{"compound": "Ag(C₄H₄N₂)(NS₂)", "space_group": "C2/c", "method": "ML-r2SCAN+rVV10", "remark": "without LO-TO splitting", "highest zone-center phonon [cm⁻¹]": 3250}
{"compound": "Mg3Zr3V7RhO28", "space_group": "P-1", "method": "ML-DFT (r2SCAN)", "remark": "without LO-TO splitting", "highest zone-center phonon [cm⁻¹]": 987}
{"compound": "CaMn₂O₄", "space_group": "P6̄", "method": "ML-r2SCAN+U", "remark": "without LO-TO splitting", "highest zone-center phonon [cm⁻¹]": 673}
{"compound": "Ba₆YLa(BO₃)₆", "space_group": "R3̄", "method": "ML-DFT (r2SCAN)", "remark": "without LO-TO splitting", "highest zone-center phonon [cm⁻¹]": 1302}
{"compound": "K₄SiN₈", "space_group": "P1", "method": "ML-DFT (r2SCAN)", "remark": "without LO-TO splitting", "highest zone-center phonon [cm⁻¹]": 1771}
{"compound": "molybdic oxide (MoO₃)", "space_group": "P31c", "method": "ML-DFT (r2SCAN)", "remark": "without LO-TO splitting", "highest zone-center phonon [cm⁻¹]": 1012}
{"compound": "Sn₂H₃CPO₃Cl₂", "space_group": "P1̄", "method": "ML-r2SCAN+rVV10", "remark": "without LO-TO splitting", "highest zone-center phonon [cm⁻¹]": 3255}
{"compound": "Tb₂NI₃", "space_group": "P1̄", "method": "ML-r2SCAN+rVV10", "remark": "without LO-TO splitting", "highest zone-center phonon [cm⁻¹]": 606}